Estimates for ideal, clean interfaces

Task: estimate the ML-predicted r2SCAN+rVV10 result for cubic HoTl(100) grown on rhombohedral CuGaO2(01-12) (remark: this method failed a lab check: work of separation).
Answer: separation work 2.53 J m-2

Task: estimate the ML-predicted r2SCAN+rVV10 result for cubic MgAg(111) grown on rhombohedral MgAl2Se4(0001) (remark: this method failed a lab check: work of separation).
Answer: separation work 0.4 J m-2

Q: What does ML-predicted r2SCAN+rVV10 give for K(110)/Sr2TiO4(001) (remark: this method failed a lab check: a work of adhesion's change between two substrates)?
A: The ideal work of separation (W_sep) is 0.31 J m-2.

Q: What does ML-predicted r2SCAN+rVV10 give for Pm-3m HoMg(110) on Fm-3m NaBr(100) (remark: this method failed a lab check: work of separation)?
A: The separation work is 0.38 J m-2.

Q: What does ML-predicted r2SCAN+rVV10 give for I-4 Zr3Te(100) on Pca21 HfO2(100) (remark: this method failed a lab check: work of separation)?
A: The separation work is 1.66 J m-2.

Q: What does ML-predicted r2SCAN+rVV10 give for CsCl-type PrCd(111) grown on hexagonal Co(0001)?
A: The separation work is 2.94 J m-2.

Q: What does ML-predicted r2SCAN+rVV10 give for I4/mcm Cr5B3(112) on P63/mmc GaSe(0001) (remark: this method failed a lab check: work of separation)?
A: The separation work is 1.53 J m-2.

Q: What does ML-predicted r2SCAN+rVV10 give for TaN(10-11) [P-62m] grown on bcc Ra(110)?
A: The separation work is 1.39 J m-2.

Q: What does ML-predicted r2SCAN+rVV10 give for hexagonal MoN(10-10) grown on tetragonal SrNb4O6(001)?
A: The separation work is 1.78 J m-2.

Q: What does ML-predicted r2SCAN+rVV10 give for hexagonal Zr5Si3(10-10) grown on tetragonal CuInS2(110) (remark: this method failed a lab check: work of separation)?
A: The separation work is 2.76 J m-2.

Task: estimate the ML-predicted r2SCAN+rVV10 result for hexagonal LaGa2(10-11) grown on hexagonal Sr(0001).
Answer: separation work 1.44 J m-2

Q: What does ML-predicted r2SCAN+rVV10 give for fcc Au(111) grown on WC-type ZrTe(10-10)?
A: The separation work is 0.9 J m-2.

Task: estimate the ML-predicted r2SCAN+rVV10 result for hexagonal Ru(10-11) grown on TiO2(100) [P42/mnm] (remark: this method failed a lab check: work of separation).
Answer: separation work 1.46 J m-2

Task: estimate the ML-predicted r2SCAN+rVV10 result for rock-salt KH(110) grown on cubic BaSnO3(110).
Answer: separation work 1.1 J m-2

Q: What does ML-predicted r2SCAN+rVV10 give for Fd-3m LuRh2(111) on I4/mmm ZrH2(101)?
A: The separation work is 3.07 J m-2.

Q: What does ML-predicted r2SCAN+rVV10 give for trigonal PtSe2(0001) grown on tetragonal Sn(100)?
A: The separation work is 0.57 J m-2.